Machine-learning estimates (not first-principles results)

With ML-r2SCAN+rVV10, we obtain for GaAu2BS4 (I-4) a mh* of 0.90 mₑ.
With an ML model of a dielectric-dependent hybrid+SOC, we obtain for the PbHfxTi1−xO3 (x = 0.25)/CaZrxTi1−xO3 (x = 0.75) heterojunction, coherently strained to (001)-oriented SrTiO3 (remark: this method failed a lab check) a conduction band offset ΔEc (positive if lower in PbHf0.25Ti0.75O3) of 1.18 eV.
Calculations on ZnAgBa (Pnnm) with ML-r2SCAN yield a heat of formation of -0.23 eV per atom.
Calculations on Mo9Hf6Ca10O40 (C2) with ML-HSE06 yield an ε∞ of 4.96.